Learned estimates of DFT results for possibly hypothetical materials (not calculations)

With ML-r2SCAN, we obtain for the (110) surface of Ni3Pt13 in Im-3m a surface energy of 1.99 J/m2.
Calculations on a (001)-oriented surface of perovskite LuCrO₃ with ML-r2SCAN+U yield a surface energy of 1.95 J/m2.
Calculations on a (301)-oriented surface of BaIr₄Te₁₂ in Im3̄ with ML-r2SCAN+rVV10 yield a surface energy of 0.74 J/m2.
With ML-r2SCAN, we obtain for a (101̄2)-oriented surface of NbCuIn in P6₃/mmc a surface energy of 1.57 J/m2.
Calculations on a (100)-oriented surface of La₁₃Ag₂ in P1̄ with ML-r2SCAN yield a surface energy of 0.75 J/m2.
Calculations on the (011) surface of Ti6SiMoO16 in P1 with ML-r2SCAN yield a surface energy of 0.94 J/m2.
With ML-r2SCAN, we obtain for a (311)-oriented surface of zinc-blende AlSb a surface energy of 0.84 J/m2.
With ML-r2SCAN, we obtain for a (102)-oriented surface of Mg₄SnTe₂ in Pnma a surface energy of 0.39 J/m2.